CaMo2(P2O7)2 in C2/c, at 300 K by ML-r2SCAN+U => isochoric volumetric heat capacity 2.11 MJ/(m³ K)
CaBi2O6 in P4_2/mnm, at 300 K by ML-DFT (r2SCAN) => isochoric volumetric heat capacity 2.36 MJ/(m³ K)
SrBaGe in P4/nmm, at 300 K by ML-DFT (r2SCAN) => isochoric volumetric heat capacity 1.08 MJ/(m³ K)
Mo2Mn4O7(PO4)4 in Pc, at 300 K by ML-r2SCAN+U => isochoric volumetric heat capacity 2.26 MJ/(m³ K)
Zr3Ti2Mn6Zn4Se20 in P2_1, at 300 K by ML-DFT (r2SCAN) => isochoric volumetric heat capacity 1.66 MJ/(m³ K)
Ga2TeS2 in Imm2, at 300 K by ML-DFT (r2SCAN) => isochoric volumetric heat capacity 1.49 MJ/(m³ K)
ZnNiIn4S8 in Cm, at 300 K by ML-r2SCAN+rVV10 => isochoric volumetric heat capacity 1.73 MJ/(m³ K)
LiLuTl2Ge2Te6 in R-3m, at 300 K by ML-r2SCAN+rVV10 => isochoric volumetric heat capacity 1.36 MJ/(m³ K)
SrHfGe2O7 in Ama2, at 300 K by ML-DFT (r2SCAN) => isochoric volumetric heat capacity 2.22 MJ/(m³ K)
Er2Ti2O7 pyrochlore, at 300 K by ML-DFT (r2SCAN) => isochoric volumetric heat capacity 2.80 MJ/(m³ K)
Zr3TiO8 in P-3c1, at 300 K by ML-DFT (r2SCAN) => isochoric volumetric heat capacity 2.83 MJ/(m³ K)
Na2Sr3Si3O10 in Fm-3m, at 300 K by ML-DFT (r2SCAN) => isochoric volumetric heat capacity 2.22 MJ/(m³ K)